formula  functional  remark  mean coordination number ⟨r⟩
non-crystalline Al–Ir (56 at.% Al and 44 at.% Ir)  ML-r²SCAN  a learned potential made the glass  11.4
Sb–Se–S glass (40 at.% Sb, 37 at.% Se and 23 at.% S)  ML-r2SCAN+rVV10  a learned potential made the glass  2.5
amorphous Te68W21Mo11  ML-r²SCAN  a learned potential made the glass  4.9
amorphous Ca60Y17Zr18Ni5  ML-r²SCAN  a learned potential made the glass  12.2
In–H glass (86 at.% In and 14 at.% H, 2.267 g/cm3)  ML-r2SCAN+rVV10  a learned potential made the glass; the potential biases the coordination  4.5
Ag–Ge–Se–S glass (41 at.% Ag, 22 at.% Ge, 13 at.% Se and 24 at.% S)  ML-r2SCAN+rVV10  a learned potential made the glass  5.1
amorphous Ta78N22  ML-r²SCAN  a learned potential made the glass  11.2
Fe–Hf–Te glass (66 at.% Fe, 10 at.% Hf and 24 at.% Te)  ML-r2SCAN+rVV10  a learned potential made the glass  10.1
Nb–As–Se glass (50 at.% Nb, 29 at.% As and 21 at.% Se)  ML-r2SCAN+rVV10  a learned potential made the glass  8.0
Ge–Se glass (53 at.% Ge and 47 at.% Se)  ML-r2SCAN+rVV10  a learned potential made the glass  3.1
amorphous Ta86Al11H3 at 2.364 g/cm³  ML-r2SCAN+rVV10  a learned potential made the glass; the potential biases the coordination  8.9
amorphous As26Ge12Sb14Se48  ML-r2SCAN+rVV10  a learned potential made the glass  2.7